ML estimates

Calculations on a NbN(100) [Fm-3m]/BaTe(100) [Fm-3m] junction with ML-r²SCAN+rVV10 (remark: this method failed a lab check) yield a work of separation of 0.71 J/m².

With ML-r2SCAN meta-GGA, we obtain for CsNdP4O12 (space group C2/c) a hole effective mass of 16.7 m0.

With ML-r2SCAN meta-GGA, we obtain for a-Fe68Si8B24 (at.%) (remark: a learned potential made the glass) a material density of 6.97 g/cm3.

Calculations on a manganese substitutional on lanthanum in La4Si2O7Se3 (space group I4_1/amd) with ML-HSE06 hybrid DFT (remark: further charges may be stable) yield a (0/−) acceptor level above the valence band of 0.33 eV.

Calculations on the (001) surface plane of Lu2S6O21 (space group P-1) (from the bulk band edges) with ML-r2SCAN meta-GGA yield an ionization energy of 9.33 eV.

Calculations on non-crystalline (BaO)0.85(SiO2)0.15 with ML-r²SCAN+rVV10 (remark: a learned potential made the glass) yield a modulus of elasticity in tension of 40.7 GPa.

With an ML model of the study of adsorption in HSE06+D4 (starting from r²SCAN's structures), we obtain for the (110) surface of Ru2NbNi (space group Fm-3m) an E_ads(H) from HSE06+D4 of -1.05 eV.

Calculations on the (001) surface of CsCeMnTe3 (space group Cmcm) with ML-r²SCAN+rVV10 yield an ionization energy of 3.73 eV.

With ML-r2SCAN meta-GGA, we obtain for Rb2CeO3 (space group C2/m) a shear modulus G of 29.2 GPa.

With ML-HSE06 + SOC, we obtain for the GaSb0.9375As0.0625/GaAs heterojunction (substrate: GaAs(001)) (remark: this method failed a lab check) an E_c(GaAs) - E_c(GaAs0.0625Sb0.9375) of -0.17 eV.

With ML-HSE06 hybrid DFT, we obtain for LuHfTaO6 (space group P2_12_12_1) an ion-clamped dielectric constant of 4.19.

Calculations on Fm-3m PbTe(100) on Pm-3m Na3OCl(110) with ML-r²SCAN+rVV10 (remark: this method failed a lab check) yield a work of separation of 0.56 J/m².

With ML-r2SCAN meta-GGA, we obtain for a neutral germanium monovacancy in Mo5Ge3 (space group I4/mcm) (Ge-rich) an E_f of 0.96 eV.

With ML-r²SCAN+rVV10 with HSE06 band edges, we obtain for monolayer ZrNCl on Bi(0001) (remark: this method failed a lab check) an n-SBH of 0.19 eV.

With ML-r²SCANh, we obtain for Ba3Al6Re4O20 (space group P-1) (remark: without LO-TO splitting) a highest-frequency Γ mode without LO–TO splitting of 909 cm⁻¹.

With ML-r2SCAN meta-GGA, we obtain for Bi2OTe2 (space group Cmc21) a static relative permittivity of 77.